A fitted model's guesses for real and hypothetical materials (not first-principles results)

[ML-r²SCAN] In6O10 (space group P3m1): E_form = -1.57 eV atom⁻¹
[ML-r²SCAN] Rh7Te10 (rhodium telluride) (space group P-1): incompressibility = 83 GPa
[ML-r²SCAN] Hf5Ge3 contact to BP(110): interfacial energy γ = 1.06 J/m^2
[ML-r²SCAN] Pb5O6 (lead oxide) (space group C2/m), (001) slab: surface energy γ = 0.19 J/m^2
[ML-HSE] BaSbO2Cl (space group Cmcm), antimony-site tellurium (TeSb) (remark: further charges may be stable): (1-/0) defect level above the top of the valence band = 2.82 eV
[ML-r2SCAN with hybrid band edges] a-P0.9Al0.1O2.4/4H-SiC interface (remark: a learned potential made the glass; this method failed a lab check): conduction band offset (P0.9Al0.1O2.4 relative to 4H-SiC) = 4.55 eV
[an ML model of a dielectric-dependent hybrid + spin-orbit coupling] Sr0.5Ca0.5HfO3/PbSnO3 heterojunction, (001) orientation, at the in-plane lattice constant of LaGa0.25Sc0.75O3 (remark: this method failed a lab check): conduction band offset (PbSnO3 relative to Sr0.5Ca0.5HfO3) = -2.40 eV
[ML-r2SCAN+rVV10] Fr4KBr5 (francium potassium bromide) (space group Pc): conduction-band effective mass = 0.36 m0
[ML-GGA-PBEsol] intermetallic MgZr2Ta (space group Pmmm), (012) slab: surface energy γ = 1.67 J/m^2
[ML-r2SCAN+rVV10] glassy Ga-Te-S (38 at.% Te and 23 at.% S, balance Ga) (remark: a learned potential made the glass): per-atom formation energy = -0.40 eV atom⁻¹
[ML-HSE06 on a learned potential's paths] Fr2Bi2Se3O9F2 (space group Cm), interstitial fluorine (F_i) diffusion, ion charge: -1, path: the easiest: migration barrier = 0.33 eV
[ML-r2SCAN with HSE06 band edges] ReNaSiO6 (space group C2/c), silicon vacancy (VSi) (remark: further charges may be stable): (1-/0) defect level above the top of the valence band = 2.27 eV